# Estimates from a network trained on simulations for materials that may not exist (not calculations)

formula & symmetry & case & theory & migration barrier [eV] \\
\hline
Tl₂WO₄ (thallium tungstate) & No. 70 & migration of the W vacancy, ion charge: 3, path: the easiest & ML-HSE06 on a learned potential's paths & 1.48 \\